Machine-learning estimates, not calculations

{"formula": "baddeleyite-type HfO₂", "case": "Ba_{Hf}-Oᵢ associate", "xc": "ML-estimated HSE06", "complex binding energy for Ba_{Hf}⁰ + Oᵢ⁺ ⇌ (Ba_{Hf}-Oᵢ)⁺ (positive = bound) [eV]": 1.53}